Calculated results with some random noise added

- monoclinic HfO2, lutetium-for-hafnium substitution next to a fluorine-for-oxygen substitution: approximate HSE06 trap depth Ec − Et (0/-) 0.45 eV
- alpha-Al2O3 (R-3c), aluminum vacancy next to a calcium-for-aluminum substitution: approximate HSE06 (remark: Ca_Al–v_Al can rearrange into a lower defect) trap level Et − Ev (2-/3-) 3 eV
- 3C-SiC (F-43m), Al on Si's site next to C on Si's site: approximate HSE06 pair binding energy (energy released on pairing) for n-type limit, EF = Ec -0.13 eV